# Predictions of a model fitted to DFT for known or invented materials

ML-r2SCAN predicts that Cu8P3Br3NF (space group P-1) has a states at Fermi level of 0.204 per eV per atom.

ML-r2SCAN gives CaMg2GaSb3 (space group Pnma) a hole mass (along c) of 0.44 m_e.

ML-r2SCAN gives HfCo2Ga5 (space group Immm) a mean interband ε2 from 800 to 2500 nm of 30.5.

ML-r2SCAN gives La2Zn3Ga5 (space group P-4m2) an absorption of a small sphere in water (400 to 700 nm) of 11.6 μm²/μm³.

ML-r2SCAN+rVV10 shifted to the HSE06 gap gives C22H36CoBr6O12 (space group P-1) a predicted onset above band gap of 0.958 eV.

ML-r2SCAN predicts that YTaMnSnPd7 (space group P4/mmm) has a reflectance (633 nm) of 54.5 %.

ML-r2SCAN shifted to the HSE06 gap predicts that strontium magnesium fluoride (SrMgF4) (space group Cmcm) has a refractive index at long wavelengths of 1.418.

ML-r2SCAN predicts that Fe8NiPd (space group P4/m) has a size of the spin polarisation at Fermi level of 55.5 %.

ML-r2SCAN predicts that LaPdIn3 (space group I4mm) has a least unscreened plasma energy over polarisations of 4.41 eV.

ML-r2SCAN gives Sr3Ni3Cu (space group C2/m) a formation energy with spin-orbit coupling of 0.00 eV/atom.

ML-r2SCAN+D4 predicts that CaY14SiON15 (space group P4/mmm) has a states at Fermi level of 0.071 per eV per atom.

ML-r2SCAN predicts that CaPd2PtO6 (space group Cmmm) has a width of hyperbolic range of 0.000 eV.

ML-r2SCAN+rVV10 predicts that BaLuGa4 (space group R-3m) has a volume of 22.9 Å³/atom.

ML-r2SCAN gives RhCr7Bi2Te2 (space group I4/mmm) a cohesive energy with spin-orbit coupling of 3.15 eV/atom.

ML-r2SCAN gives Sc2IrP (space group Amm2) a states at the Fermi level of 0.337 per eV per atom.

ML-r2SCAN+rVV10 gives P63/mmc Ru(0001) on Im-3m Mo(110) a shortest distance across of 2.58 Å.